Approximate values: calculated results with some random noise added.

Within the approximate r²SCAN approximation, the maximum saddle-point energy of jumps in which the solute moves for migration of the Ga$_{Ti}$–V$_{Ti}$ pair in C54 titanium disilicide takes the value 2.6 eV.
For the work of interfacial separation per unit area for WO$_2$ (111) with an Au (111) overlayer, the approximate r2SCAN+rVV10 value is 1.6 J m⁻².
In this work, the E(d = 4.35 Å) − E(nearest pair) for q = -2 (lowest found) for a complex of a magnesium substitutional on aluminum and a nitrogen substitutional on oxygen in rhombohedral lanthanum aluminate at the approximate r²SCAN level is about -0.3 eV.
Based on approximate HSE, the binding energy ((Si$_{As}$–V$_{Ga}$)$^{3-}$ from Si$_{As}^{-}$ + V$_{Ga}^{2-}$, positive if bound) for Si on As's site next to a vacancy of Ga in zinc-blende GaAs (F-43m) (remark: Si_As–v_Ga can rearrange into a lower defect; v_Ga can rearrange into a lower defect) is estimated at about -0.79 eV.
At the approximate r2SCAN+rVV10 with HSE06 band edges level, the hole Schottky barrier for I41/amd Mo2N(101) on P63/mmc GaSe(0001) (remark: this method failed a lab check: a barrier's change between two metals on one substrate) is 0.43 eV.
Applied to a complex of a magnesium substitutional on boron and the boron vacancy in cubic boron nitride (F$\bar{4}$3m) (remark: Mg_B–v_B(+1) can rearrange into a lower defect; the host may rearrange around Mg_B–v_B(+1); Mg_B–v_B(0) can rearrange into a lower defect; Mg_B–v_B can rearrange into a lower defect), approximate HSE gives the (0/+) charge transition level above the VBM as about 0.11 eV.
For a system consisting of a complex of a chlorine substitutional on oxygen and the zirconium vacancy in monoclinic zirconia (P2$_1$/c) (remark: Cl_O–v_Zr can rearrange into a lower defect), the approximate HSE (3-/-) charge transition level above the VBM is about 2.0 eV.
With exchange and correlation described by approximate r2SCAN with HSE06 band edges, the electron Schottky barrier for Ru/CdSe (000$\bar{1}$) (remark: this method failed a lab check: a barrier's change between two contacts on one III–V crystal; this method failed a lab check: a barrier's change between two nitrides or other such compounds on Si or Ge) is about 0.33 eV.
This section concerns Cr migration by the interstitial mechanism in Si3N4 (P63/m, β-phase, charge +1, unpaired electrons: 5), whose energy barrier for migration along [0 0 1] in approximate r²SCAN is 0.2 eV.
The approximate r²SCAN result for the E(solute at interface) − E(solute in bulk AlAs) of interstitial H at the AlAs/GaAs(001) interface (1.56×10¹⁴ atoms/cm²) (remark: a nearly equal site gives another shift) is about 0.1 eV.
Approximate r²SCAN puts the impurity energy at the interface relative to the Ge interior for Sb in place of Ge or Si at the interface of Ge on Si(111) (1.95×10¹⁴ per cm²) at about -0.18 eV.
Estimated change in the band discontinuities ΔE$_v$ and ΔE$_c$ (Al$_{0.5}$Ga$_{0.5}$As minus GaAs) for the Al$_{0.5}$Ga$_{0.5}$As/GaAs(001) heterostructure with an interfacial As atom replaced by Bi (1.56×10¹⁴ atoms/cm²) (approximate HSE): -0.01 eV.
For a complex of a substitutional gold dopant and interstitial silicon in silicon (remark: Au_Si–Si_i(0) has rearranged away from the named sites), approximate HSE gives the metastable (-/0) charge transition level below the CBM as about 0.83 eV.
